Approximate values from a learned model for known or invented materials (not simulated directly)

compound, symmetry, case, method, remark, result
SrRu2O6, P-31m, "Sr migration by the interstitial mechanism, charge: 2, path: the easiest", ML-HSE06 on a learned potential's paths, -, migration energy barrier 0.87 eV
Ba2Sr(BO3)2, C2/m, "(20-1) surface, from the bulk band edges", ML-hybrid DFT (HSE06), -, ionization potential 6.02 eV
InAlO2, P63/mmc, O vacancy, ML-hybrid DFT (HSE06), further charges may be stable, (0/+) level relative to the valence band maximum 0.56 eV
monoclinic Nb2O5(100) deposited on tetragonal BaSrTi2O6(100) [perovskite (110)], -, -, ML-r2SCAN+rVV10, this method failed a lab check, work of separation (WoS) 1.48 J m-2
K-doped Ti at 750 K, -, -, ML-DFT (r2SCAN), -, grain boundary segregation free energy -0.49 eV
tetragonal LaSc6Te3C, "P-4, #81", -, ML-DFT (r2SCAN), -, average linear thermal expansion coefficient at 300 K 12.0 ppm/°C
La-doped Ti at 550 K, -, -, ML-DFT (r2SCAN), -, grain boundary segregation free energy -0.44 eV
orthorhombic Mg2PdAu5, "Pbam, #55", (221) surface, ML-RPBE, -, RPBE-calculated adsorption energy E_ads for OH -0.13 eV
trigonal Ag3PtSbTe4, "P-3m1, #164", (110) surface, ML-r2SCAN+rVV10, -, surface energy 0.47 J m-2
RbTl2H6F9, C2/c, -, ML-r2SCAN+rVV10, -, predicted energy band gap 5.28 eV
BeZnCd3Te5, I4, -, ML-r2SCAN and r2SCAN+rVV10, -, static dielectric constant ε_0 10.5
Sr0.5Ca0.5Zr0.75Sn0.25O3/SrHf0.25Ti0.75O3 on SrHf0.75Ti0.25O3(001), -, -, an ML model of a dielectric-dependent hybrid + spin-orbit coupling, this method failed a lab check, band offset VBM(Sr0.5Ca0.5Zr0.75Sn0.25O3) − VBM(SrHf0.25Ti0.75O3) -0.76 eV